A fitted model's guesses for possibly hypothetical materials (not calculations).

We ran ML-r2SCAN meta-GGA on the (010) surface plane of Ti₃Ta₂C₄ [No. 12] and found that its work function is 3.82 eV. We ran ML-DFT (PBEsol) on the (115) surface plane of Fe₄PdPt₅ [No. 123] and found that its work function is 5.15 eV.